Every entry in this file is a machine-learned estimate of what the listed functional would return, not a calculated or measured result. Some random noise has been added.

Modelling a complex of an extra B atom between lattice sites and Ga at a site normally held by Si at nearest-neighbour separation in SiGe, ordered as zinc blende (the real alloy is random) (remark: all defects neutral) with ML-predicted HSE06, one finds that the pairwise binding energy is about 1.07 eV.
For a dopant-vacancy complex of composition In2Te2V in Si (Fd-3m), ML-predicted HSE06 gives the total binding energy (neutral cluster relative to all its separate neutral parts, positive if bound) as 8.5 eV.
Using ML-predicted HSE06, we find that the total vacancy-dopant binding energy for a vacancy decorated with two Sn and two Mg on adjacent substitutional sites in silicon (remark: all defects neutral) is about 5.2 eV.
The ML-predicted HSE06 value of the trap binding energy (last interstitial only, all species neutral, positive if trapped) for a vacant site bordered by three Ge in substitutional positions in silicon after capturing an interstitial vanadium atom is 3.04 eV.
ML-predicted HSE06 binding energy (energy released when two neutral defects form a neutral pair) for the nearest-neighbour pair of interstitial Zn and Sn occupying one Ge site in Ge: 0.4 eV.
Note that the ML-predicted HSE06 binding energy (drop in energy from two distant neutral defects to one neutral pair) for an extra Au atom between lattice sites immediately neighbouring a single S interstitial in SiGe, ordered as zinc blende (the real alloy is random) is 1.2 eV.
Question: For a single Nb interstitial adjacent to Bi occupying one Ge site in SiGe (F-43m) (remark: all defects neutral), what is the defect-defect binding energy in ML-predicted HSE06? Answer: about 0.34 eV.
Note that the ML-predicted HSE06 full dissociation energy (cost of separating the cluster into a vacancy and individual dopants, all neutral) for the C3SiV complex in Ge is about 0.1 eV.
The ML-predicted HSE06 pair stabilization energy (energy saved by combining two neutral defects into a neutral complex) for interstitial S next to substitutional In on the Ge site in SiGe (F-43m) is about 0.45 eV.
Within ML-predicted HSE06, the pair binding strength (energy by which the neutral pair lies below its separate neutral constituents) for SiGe with Co occupying one Si site sitting right next to the Sc-on-Si substitution comes to about 0.39 eV.
If ML-predicted HSE06 is used for a pair of adjacent defects in silicon comprising La on the Si sublattice and H at an interstitial site, the resulting pairing energy (isolated neutral defects minus neutral pair, positive if bound) is 2.8 eV.
What does ML-predicted HSE06 give for the defect binding energy (pair and separate parts all uncharged, positive means bound) of a complex of substitutional Ga on the Si site and Au at a site normally held by Si at nearest-neighbour separation in SiGe? 0.2 eV.
With the ML-predicted HSE06 functional, the association energy (energy released on pairing, with all species neutral) for a single Re atom replacing Ge with Cd on the Ge sublattice as its nearest neighbour in SiGe, ordered as zinc blende (the real alloy is random) works out to 0.62 eV.
We report the ML-predicted HSE06 neutral-interstitial binding energy for an interstitial Mn atom held at the dopant-decorated vacancy B2V in silicon as about 3.4 eV.
